Neither calculated nor measured, every value below is a machine-learned model's estimate of what the named method would find. Some random noise has been added.

For a film of Ga(010) on MgF2(100) with 3/4 ML of Cl at the interface (remark: this method failed a lab check: a work of adhesion's change between two substrates), ML-estimated r2SCAN+rVV10 gives the interfacial work of separation (both surfaces relaxed, impurity retained by the one that binds it more strongly) as 0.3 J m-2.
For Cr_i-W_Be in wurtzite BeO, the pairing energy for neutral pair from neutral constituents (isolated defects minus complex) at the ML-estimated HSE06 level of theory is 1.6 eV.
We consider interstitial Fe at the plane of contact between a-Ga0.7La0.3O1.5 and Si(001) (remark: an idealized interface; a learned potential made the glass), for which the ML-estimated r2SCAN interface segregation energy is 0.24 eV.
The ML-estimated r2SCAN data give the work of adhesion (energy per area to part the interface into relaxed surfaces, leaving the impurity where the energy is lower) for an overlayer of Pd(111) on Mo2C(101) with 2.4 atoms/nm² of B at the buried interface (remark: not checked against measurements) as 3.80 J m-2.
The sequential binding energy (energy with which the preformed neutral cluster holds one further neutral interstitial) for the In4V cluster in Ge with the Ag interstitial attached, according to ML-estimated HSE06, is 1.42 eV.
The binding energy (energy released when two neutral defects form a neutral pair) that ML-estimated HSE06 assigns to a complex of one Pd atom in place of a host Mo atom and Mg occupying one Mo site at nearest-neighbour separation in single-layer MoSe2 is about 1.36 eV.
The table lists the ML-estimated r2SCAN interfacial work of separation for β-gallia-type Ga2O3(100) coated with Pt(111), with 2.8e14 Mn atoms per square centimetre at the boundary (remark: not checked against measurements) as 1.0 J m-2.
Our ML-estimated r2SCAN estimate of the work of separation (relaxed separated slabs minus the joined interface, per unit area, with the impurity on its preferred side) for the Sn(100)-on-Mo2B(101) interface carrying B at a coverage of 1.08 ML (remark: not checked against measurements) is 1.3 J m-2.
When TiAl(101)/Ti-terminated Ti2SnC(0001) with 11.6 atoms of B per square nanometre between film and substrate (remark: this method has passed no lab check, and failed one on pairs that react) is treated with ML-estimated r2SCAN+rVV10, the separation energy per unit area (after relaxation, impurity kept on the side that minimizes the energy) is about 4.9 J m-2.
[ML-estimated HSE06] The binding energy (energy cost of separating the pair) for neutral defects for the complex formed by silicon-site aluminum and vanadium at an interstitial site in zinc-blende SiGe (F4̄3m, No. 216, an ordered alloy) is 1.4 eV.
What does ML-estimated HSE06 give for the pairing energy for neutral pair from neutral constituents (energy released on pairing) of Zr_i–H_O in tetragonal GeO2? 1.9 eV.
ML-estimated r2SCAN predicts the relaxed work of separation (cost per unit area of detaching the film, with the impurity on the more favourable face) for YOF(0001) covered first with a sheet density of 9.4e14 H atoms per cm² and then with Co(0001) (remark: not checked against measurements) to be about 0.23 J m-2.
The short answer is that the ML-estimated HSE06 binding energy Eb (neutral pair from neutral constituents, energy cost of separating the pair) for a Bi substitutional next to the Ru interstitial in diamond cubic silicon is 0.20 eV.
The table lists the ML-estimated HSE06 pair binding energy (neutral pair from neutral constituents, isolated defects minus complex) for a Co interstitial neighboring the O vacancy in fluorite CeO$_{2}$ as 0.9 eV.
Question: For Bi substituting for Si located at the SiGe(001)/CaGe (CrB type) boundary (remark: an idealized interface), what is the solute segregation energy (energy with the dopant at its preferred interface site less that with it in the semiconductor) in ML-estimated r2SCAN? Answer: about -1.11 eV.
